Rough figures, taken from calculations and perturbed at random

1. α-Al2O3 (R-3c), Ge on Al's site next to Y on Al's site: approximate HSE06 (−/+) level relative to the valence band maximum 5.5 eV
2. wurtzite gallium mononitride, scandium atom occupying a gallium lattice site next to the nitrogen self-interstitial: approximate HSE06 pair binding energy for Fermi level in the middle of the gap (positive means attraction) 0.57 eV